At the ML-DFT (r2SCAN) level, Na3CaIn2Re3O16 (C2/c) shows a r2SCAN high-frequency relative permittivity of 3.82. According to ML-DFT (r2SCAN), W5ZnB18 (P3m1) has an estimated Eg of 0.00 eV. At the ML-r2SCAN+rVV10 level, indium-germanium-selenium-sulfur glass (11 at.% In, 51 at.% Ge, 11 at.% Se and 27 at.% S) (remark: a learned potential made the glass) shows an E_form of -0.14 eV per atom. According to ML-r2SCAN+rVV10, AgSb2Se4 (Fd-3m) has an estimated Eg of 0.00 eV. According to ML-hybrid DFT (HSE06), Bi3O2SeSCl (I4mm) has an estimated Eg of 1.22 eV. According to ML-r2SCAN+rVV10 with HSE06 band edges, Tl(0001) on CaTiO3(001) (orthorhombic perovskite structure) has a Schottky barrier Φn of 0.26 eV. At the ML-DFT (r2SCAN) level, a neutral nitrogen monovacancy in B3N3H3Br3 (Pnma) (N-rich regime) shows an energy of formation of 4.49 eV. At the ML-r2SCAN+rVV10 with HSE06 band edges level, the CuZn(110)–ScN(001) interface shows a Schottky barrier Φn of -0.10 eV. At the ML-r2SCAN+D3 level, germanium-silicon-antimony-sulfur glass (9 at.% Ge, 25 at.% Si, 52 at.% Sb and 14 at.% S) (remark: a learned potential made the glass) shows an E_form of -0.02 eV per atom. At the ML-hybrid DFT (HSE06) level, a tin-for-indium substitution in MgIn2Te4 (Fd-3m) (remark: further charges may be stable) shows a (1+/0) donor level above the valence band of 0.82 eV. According to ML-r2SCAN+U, Sb2AsPO6 (Pnma) has a bulk elastic modulus of 28.4 GPa. At the ML-DFT (r2SCAN) level, Ca2Y10Nb3SbMo4 (P2/c) shows a Drude plasma frequency of 1.69 eV.